Machine-learning estimates, not calculations

Crystal, Space group, System, Theory, Remark, Result
c-In2O3, -, Cu_i-Li_i pair, ML-predicted HSE06, shallow levels aren't counted, +3/+2 charge-state transition energy above the VBM 1.05 eV
h-BN, -, nearest-neighbour pair of the Cl-on-N substitution and one Mn atom in an interstitial position, ML-predicted HSE06, shallow levels aren't counted, ε(+2/+1) referenced to the valence band edge 2.07 eV
rhombohedral LaAlO3, -, Hf at a site normally held by Al immediately neighbouring W occupying one Al site, ML-predicted HSE06, shallow levels aren't counted, +3/+2 ionization level above the VBM 3.24 eV
diamond-cubic Ge, Fd-3m, substitutional Sn on the Ge sublattice beside an O_Ge substitution, estimated HSE06, shallow levels aren't counted, position of the -1/-2 level above the VBM 0.72 eV
4H-SiC, -, first-neighbour pair formed by a single O interstitial and Cl at a site normally held by Si, ML-predicted HSE06, shallow levels aren't counted, ε(+1/0) − E_V 2.26 eV
β-Si3N4, -, single K interstitial and one Li atom in place of a host Si atom side by side, ML-estimated HSE06, shallow levels aren't counted, -1/-2 ionization level above the VBM 1.82 eV
bixbyite Y2O3, -, complex of a boron atom occupying an yttrium site and hafnium in place of one yttrium atom, estimated HSE06, shallow levels aren't counted, energy of the +3/+2 transition above the valence band top 0.38 eV
diamond cubic Si, Fd-3m, first-neighbour pair formed by the Sn-on-Si substitution and the Mn_i defect, ML-estimated HSE06, shallow levels aren't counted, E(+1/0) − E_VBM 1.03 eV
HfZrO4, Pc, "nearest-neighbour pair of an extra H atom between lattice sites and the Sb_Hf substitutional defect, an ordered alloy", surrogate HSE06, shallow levels aren't counted, thermodynamic charge transition level (+2/0) from the valence band 3.64 eV
α-Al2O3, -, As at a site normally held by O in the first coordination shell of the F_O substitutional defect, estimated HSE06, shallow levels aren't counted, E(0/-2) − E_VBM 7.52 eV
tetragonal SrTiO3, -, one N atom in place of a host O atom as a nearest neighbour of a single Ga atom replacing Sr, ML-predicted HSE06, shallow levels aren't counted, 0/-2 ionization level above the VBM 3.28 eV
rock-salt MgO, -, Te_O substitution paired with a Mn atom at an interstitial site, estimated HSE06, shallow levels aren't counted, location of ε(+1/0) above the valence band edge 4.69 eV
wurtzite AlN, -, Si_Al substitution paired with a Cl_i interstitial, ML-estimated HSE06, shallow levels aren't counted, "0/-2 level, VBM-referenced 5.53 eV"
InGaZnO4, P2/m, "Ta_Zn-V_Zn complex, an ordered alloy", surrogate HSE06, shallow levels aren't counted, transition level for +3/+2 relative to the VBM 0.05 eV
hexagonal La2O3, -, S_O-Se_O pair, ML-HSE06, shallow levels aren't counted, transition level for +2/0 relative to the VBM 2.36 eV
zinc-blende GaP, -, complex of a single P vacancy and the As_P substitutional defect at nearest-neighbour separation, ML-estimated HSE06, shallow levels aren't counted, location of ε(+3/+1) above the valence band edge 0.07 eV
monoclinic Ga2O3, -, first-neighbour pair formed by a single Nb atom replacing Ga and S substituting for O, surrogate HSE06, shallow levels aren't counted, energy of the +6/+4 transition above the valence band top 0.75 eV
m-ZrO2, -, Hf_Zr-C_i complex, estimated HSE06, shallow levels aren't counted, transition level above valence band (-1/-2) 3.61 eV
α-quartz SiO2, -, Re_Si substitutional defect immediately neighbouring an empty Si lattice site, ML-predicted HSE06, shallow levels aren't counted, -3/-4 charge-state transition energy above the VBM 7.25 eV
cassiterite (SnO2), -, complex of magnesium at a tin site and a vacant oxygen site, ML-predicted HSE06, shallow levels aren't counted, position of the +1/0 level above the VBM 0.57 eV
HfO2, Pca21, nearest-neighbour configuration of interstitial O and substitutional W on the Hf site, estimated HSE06, shallow levels aren't counted, -1/-2 ionization level above the VBM 3.98 eV
C, Fd-3m, "Al on C's site next to vanadium (V, which isn't a vacancy) on C's site", ML-HSE06 hybrid DFT, shallow levels aren't counted, charge-state transition level (0/-) referenced to the VBM 4.25 eV
cubic BAs, -, Sn on the B site next to a K_i interstitial, estimated HSE06, shallow levels aren't counted, ε(+2/0) − E_V 1.69 eV
hexagonal GeO2, -, complex of cadmium on the germanium site and magnesium on the germanium site, estimated HSE06, shallow levels aren't counted, position of the -3/-4 level above the VBM 4.59 eV